Calculated results with some random noise added

Formula	Symmetry	Case	Functional	Remark	Result
sapphire (aluminium oxide)	-	zinc–zirconium defect pair (Zn(Al)–Zr(Al))	approximate HSE06	-	(0/+) defect level above the top of the valence band 0.73 eV
silicon	-	substitutional tellurium	approximate HSE06	-	(0/+) defect level above the top of the valence band 0.8 eV
baddeleyite-type hafnium dioxide	-	scandium–vacancy defect pair (Sc(Hf)–V(O))	approximate HSE06	-	(2−/−) defect level above the top of the valence band 5.38 eV
GaSb	F-43m	Au migration by the interstitial mechanism, zinc-blende, charge +1	approximate r2SCAN	-	Em (3D) 1.19 eV
magnesia	-	titanium–vacancy defect pair (Ti(Mg)–V(O))	approximate HSE06	Ti_Mg–v_O(+4) may not be converged	(3+/4+) defect level below the bottom of the conduction band 4.83 eV
aluminum nitride	-	oxygen–nitrogen defect pair (O(N)–N(i))	approximate HSE06	O_N–N_i(+3) is lower with its parts further apart; the host may rearrange around O_N–N_i(+3)	pairing energy (O(N)⁺ + N(i)²⁺ → (O(N)-N(i))³⁺, positive means attraction) -1.76 eV
Ir	Fm-3m	N migration by the interstitial mechanism, fcc	approximate r2SCAN	-	Em (3D) 2.37 eV
diamond (carbon)	-	sulfur–sulfur defect pair (S(C)–S(C))	approximate HSE06	-	(0/+) defect level above the top of the valence band 3.56 eV
beta-gallia	C2/m	indium–zirconium defect pair (In(Ga)–Zr(Ga))	approximate HSE06	-	pairing energy (In(Ga)⁰ + Zr(Ga)⁺ → (In(Ga)-Zr(Ga))⁺, positive means attraction) -0.33 eV
monoclinic zirconium oxide	-	W(i) diffusion, q = +2	approximate r2SCAN	-	Em along [1 0 1] 3.4 eV
4H-silicon carbide	P63mc	fluorine substitutional on carbon	approximate HSE06	-	(0/+) defect level above the top of the valence band 2.62 eV
bulk 2H-molybdenum(IV) sulfide	-	Br(i) diffusion, q = +1	approximate r2SCAN	The test that the top is a first-order saddle didn't settle	2D migration barrier in the (0 0 1) plane 0.62 eV
tetragonal germanium oxide	-	antimony–silicon defect pair (Sb(Ge)–Si(Ge))	approximate HSE06	-	pairing energy (Fermi level at the valence band maximum, positive means attraction) 0.22 eV
zinc(II) oxide	-	Fe(i) diffusion, q = +2, unpaired electrons: 4	approximate r2SCAN	-	2D migration barrier in the (0 0 1) plane 0.34 eV
h-BN	P63/mmc	N on B's site next to interstitial H	approximate HSE06	-	pairing energy (N(B)⁰ + H(i)⁰ → (N(B)-H(i))⁰, positive means attraction) 2.82 eV
zinc-blende GaAs	F-43m	O on As's site next to Te on As's site	approximate HSE06	the host may rearrange around O_As–Te_As(0)	pairing energy (neutral pair from neutral constituents, positive means attraction) 1.71 eV
zinc telluride	-	Mn(i) diffusion, q = +2, unpaired electrons: 5	approximate r2SCAN	-	Em (3D) 0.69 eV
cuprite (dicopper oxide)	-	magnesium–vacancy defect pair (Mg(Cu)–V(Cu))	approximate HSE06	the host may rearrange around v_Cu(0)	pairing energy (neutral pair from neutral constituents, positive means attraction) 3.42 eV
rhombohedral lanthanum aluminum oxide	R-3c	nitrogen–silicon defect pair (N(O)–Si(Al))	approximate HSE06	-	(+/4+) defect level below the bottom of the conduction band 3.78 eV
GaN	P63mc	Ca migration by the vacancy mechanism, wurtzite, on Ga's site, paired with a vacancy of Ga, charge -4	approximate r2SCAN	The guest and the vacancy have formal charges of one sign, so they may repel, and be kept together only by the definition	2D migration barrier in the (0 0 1) plane 1.96 eV
beta-silicon nitride	P63/m	oxygen–phosphorus defect pair (O(N)–P(Si))	approximate HSE06	some electrons of O_N–P_Si(-4) may be the host's own; O_N–P_Si(-4) may not be converged; the host may rearrange around O_N(-3); some electrons of O_N(-3) may be the host's own; some electrons of P_Si(-3) may be the host's own	pairing energy (Fermi level at the conduction band minimum, positive means attraction) 0.21 eV
SrTiO3	I4/mcm	Au migration by the interstitial mechanism, tetragonal, charge +1	approximate r2SCAN	-	Em (3D) 1.5 eV
zirconium orthosilicate	I41/amd	phosphorus–hydrogen defect pair (P(Si)–H(i))	approximate HSE06	-	(0/2+) defect level above the top of the valence band 3.92 eV
zinc blende ZnS	-	chlorine–vacancy defect pair (Cl(S)–V(S))	approximate HSE06	the host may rearrange around Cl_S–v_S(0); the host may rearrange around Cl_S–v_S(-1)	(−/0) defect level below the bottom of the conduction band 0.5 eV
HfSiO4	I41/amd	Al on Si's site next to interstitial H	approximate HSE06	-	(0/+) defect level above the top of the valence band 0.03 eV
InGaAs2	P-4m2	B migration by the interstitial mechanism, ordered zinc-blende, charge +1	approximate r2SCAN	-	2D migration barrier in the (0 0 1) plane 1.13 eV
ordered Hf0.5Zr0.5O2	Pc	gallium–yttrium defect pair (Ga(Hf)–Y(Hf)), chemically ordered alloy	approximate HSE06	the host may rearrange around Ga_Hf–Y_Hf(+1); the host may rearrange around Ga_Hf–Y_Hf(0)	(0/+) defect level above the top of the valence band 1.28 eV
bixbyite In2O3	Ia-3	Sn on In's site next to Ti on In's site	approximate HSE06	-	pairing energy (neutral pair from neutral constituents, positive means attraction) -0.5 eV
garnet Y3Al5O12	-	Sb(i) diffusion, q = -1	approximate r2SCAN	In r2SCAN a form with the displaced host atom further from the guest, or the host further rearranged, lies up to 0.4 eV below the lowest compact form; The lowest form's or the saddle's largest moves, in the smaller cell and then in HSE06, add up to over 0.8 Å, so HSE06's value is less sure	Em (3D) 0.4 eV
germanium	-	K(i) diffusion, q = +1	approximate r2SCAN	-	Em (3D) 1.22 eV
zinc-blende InP	F-43m	Zn on In's site next to a vacancy of P	approximate HSE06	-	(0/2+) defect level below the bottom of the conduction band 0.6 eV
alpha-quartz SiO2	P3221	Sn on Si's site next to interstitial O	approximate HSE06	-	pairing energy (Sn(Si)⁰ + O(i)⁰ → (Sn(Si)-O(i))⁰, positive means attraction) -0.21 eV